Rough figures, taken from calculations and perturbed at random

Within approximate HSE06, the Sr_Hf-F_i complex in baddeleyite-type HfO2 (remark: Sr_Hf–F_i can rearrange into a lower defect; F_i can rearrange into a lower defect) is found to have a stabilization energy of the pair in Sr_Hf(-2) + F_i(-1) → Sr_Hf–F_i(-3) of 0.07 eV.
A Ga vacancy beside Sc in place of one Ga atom in wurtzite GaN was studied in approximate HSE06 (remark: Sc_Ga–v_Ga can rearrange into a lower defect), where its pair binding energy at total charge +1 equals 0.47 eV.
Within approximate HSE06, the nearest-neighbour pair of the C_O substitutional defect and Ti on the Al sublattice in α-Al2O3 is found to have a binding energy when E_F lies at mid-gap of 1.61 eV.